Estimates for ideal, clean interfaces

{"formula": "W (111) (Im-3m) grown on orthorhombic Ni3B (010)", "xc": "ML-predicted r2SCAN+rVV10", "W_sep [J/m^2]": 5.81}
{"formula": "rhombohedral PdCoO2 (01-15) grown on tetragonal Ni2B (110)", "xc": "ML-predicted r2SCAN+rVV10", "W_sep [J/m^2]": 3.41}